Estimates for ideal, clean interfaces

When an orthorhombic Ir2Si(001)/cubic MgAu(111) stack is calculated with ML-r2SCAN+rVV10, the work of separation per unit area is 3.06 J/m2.
When a tetragonal TiH2(101)/cubic LaMg3(110) stack is calculated with ML-r2SCAN+rVV10, the work of separation per unit area is 1.72 J/m2.
When an orthorhombic SrZrO3(001)/rhombohedral NaLuS2(10-14) stack is calculated with ML-r2SCAN+rVV10, the work of separation per unit area is 0.84 J/m2.
When a cubic Cr(100)/rhombohedral Sr3P2O8(01-12) stack is calculated with ML-r2SCAN+rVV10 (remark: this method failed a lab check: work of separation), the work of separation per unit area is 0.93 J/m2.
We ran ML-r2SCAN+rVV10 on a TiSi2(010) [Cmcm]/cubic V(111) stack and found that its work of separation per unit area is 5.03 J/m2.
When a hexagonal NbSe2(0001)/tetragonal Cs2HgO2(001) stack is calculated with ML-r2SCAN+rVV10 (remark: this method failed a lab check: work of separation), the work of separation per unit area is 0.36 J/m2.
When Fdd2 Ba3P4(110) on Pnma BiCuS2(001) is calculated with ML-r2SCAN+rVV10, the work of separation per unit area is 0.92 J/m2.
We ran ML-r2SCAN+rVV10 on Cd(0001) on LiTaO3(10−10) (lithium niobate structure) (remark: this method failed a lab check: a work of adhesion's change between two substrates) and found that its interface separation energy is 0.45 J/m2.
We ran ML-r2SCAN+rVV10 on a cubic Rh2P(111)/orthorhombic CrSBr(001) stack (remark: this method failed a lab check: work of separation) and found that its work of separation per unit area is 0.45 J/m2.
We ran ML-r2SCAN+rVV10 on a hexagonal HfB2(10-11)/hexagonal Hf2S(0001) stack and found that its work of separation per unit area is 4.34 J/m2.
We ran ML-r2SCAN+rVV10 on a tetragonal Ba2ZrO4(001)/rhombohedral KHoS2(10-14) stack and found that its work of separation per unit area is 1.13 J/m2.
When a tetragonal BaWO4(001)/orthorhombic Sr3Sn2O7(100) stack is calculated with ML-r2SCAN+rVV10, the work of separation per unit area is 0.93 J/m2.
We ran ML-r2SCAN+rVV10 on Pt(001) on top of N-terminated Ti3AlN(111) (remark: this method has passed no lab check, and failed one on pairs that react) and found that its interface separation energy is 4.73 J/m2.
We ran ML-r2SCAN+rVV10 on Pm-3m Sc3InN(100) on P4/nmm BiOI(001) (remark: this method failed a lab check: work of separation) and found that its work of separation per unit area is 0.73 J/m2.
When Li(110) on top of MgTiO3(10−14) is calculated with ML-r2SCAN+rVV10 (remark: this method failed a lab check: a work of adhesion's change between two substrates), the interface separation energy is 1.29 J/m2.
When a cubic YSe(100)/cubic LiTl(111) stack is calculated with ML-r2SCAN+rVV10, the work of separation per unit area is 0.92 J/m2.